Surrogate-model predictions

{"formula": "MoC (10-10)/Ni3P (110) stack", "xc": "estimated r2SCAN+rVV10", "ideal work of separation [J m⁻²]": 3.44}
{"formula": "Cu (001) deposited on Si3N4 (0001) (α-silicon nitride structure)", "xc": "estimated r2SCAN+rVV10", "remark": "this method failed its lab check", "ideal work of separation [J m⁻²]": 1.93}
{"formula": "TiAlN2 (001) [rock salt (100)]/Sb2TeSe2 (0001) stack", "xc": "estimated r2SCAN+rVV10", "remark": "this method failed a lab check: work of separation", "ideal work of separation [J m⁻²]": 0.89}
{"formula": "Fe (110)/SnSe (100) [Pnma] stack", "xc": "estimated r2SCAN+rVV10", "remark": "this method failed a lab check: work of separation", "ideal work of separation [J m⁻²]": 1.89}
{"formula": "VFeSb (110)/Cu3NbSe4 (110) stack", "xc": "estimated r2SCAN+rVV10", "ideal work of separation [J m⁻²]": 1.56}
{"formula": "HfB2 (10-11)/Al (110) stack", "xc": "estimated r2SCAN+rVV10", "ideal work of separation [J m⁻²]": 2.68}
{"formula": "NdZn (100)/Nb2C (100) stack", "xc": "estimated r2SCAN+rVV10", "ideal work of separation [J m⁻²]": 3.25}
{"formula": "TiSi2 (021) [Cmcm]/rock-salt NbN (100) stack", "xc": "estimated r2SCAN+rVV10", "ideal work of separation [J m⁻²]": 1.75}
{"formula": "CoGe (110)/AuSn (10-11) stack", "xc": "estimated r2SCAN+rVV10", "ideal work of separation [J m⁻²]": 2.25}
{"formula": "ThSe (100)/ZrRh3 (110) stack", "xc": "estimated r2SCAN+rVV10", "ideal work of separation [J m⁻²]": 3.4}
{"formula": "PbTi3O7 (001)/ZnSb2O6 (100) stack", "xc": "estimated r2SCAN+rVV10", "ideal work of separation [J m⁻²]": 0.76}
{"formula": "P-6m2 WC(10-10) on F-43m BeS(110)", "xc": "estimated r2SCAN+rVV10", "remark": "this method failed a lab check: work of separation", "ideal work of separation [J m⁻²]": 0.96}
{"formula": "Pmmn Cu3Al(100) on Pm-3m NdZn(110)", "xc": "estimated r2SCAN+rVV10", "ideal work of separation [J m⁻²]": 2.47}
{"formula": "P42/mnm MnO2(100) on I4/mcm RbN3(001)", "xc": "estimated r2SCAN+rVV10", "ideal work of separation [J m⁻²]": 0.71}
{"formula": "Ti5Se4 (110)/TiSb2 (101) stack", "xc": "estimated r2SCAN+rVV10", "ideal work of separation [J m⁻²]": 1.05}
{"formula": "I4/mcm Zr2Ni(101) on P63/mmc Re(10-11)", "xc": "estimated r2SCAN+rVV10", "ideal work of separation [J m⁻²]": 5}
{"formula": "PbS (100)/OsP2 (101) stack", "xc": "estimated r2SCAN+rVV10", "ideal work of separation [J m⁻²]": 1.32}
{"formula": "Cmc21 Mg2PN3(100) on P42/mnm FeF2(101)", "xc": "estimated r2SCAN+rVV10", "ideal work of separation [J m⁻²]": 2.09}
{"formula": "Pt2Si (100)/Bi (01-15) stack", "xc": "estimated r2SCAN+rVV10", "ideal work of separation [J m⁻²]": 1.39}
{"formula": "LuIr2 (111)/Ti5Al2C3 (0001) stack", "xc": "estimated r2SCAN+rVV10", "ideal work of separation [J m⁻²]": 5.64}
{"formula": "ZnO (0001)A/MgBr2 (0001) stack", "xc": "estimated r2SCAN+rVV10", "ideal work of separation [J m⁻²]": 0.61}
{"formula": "Be (0001)/TiGa3 (001) stack", "xc": "estimated r2SCAN+rVV10", "ideal work of separation [J m⁻²]": 3.16}
{"formula": "Hf(0001) on TiN(001) (rock salt structure)", "xc": "estimated r2SCAN+rVV10", "remark": "this method has passed no lab check, and failed one on pairs that react", "ideal work of separation [J m⁻²]": 3.16}
{"formula": "YbHg (100)/BaSrTi2O6 (110) [perovskite (100)] stack", "xc": "estimated r2SCAN+rVV10", "remark": "this method failed a lab check: work of separation", "ideal work of separation [J m⁻²]": 2.68}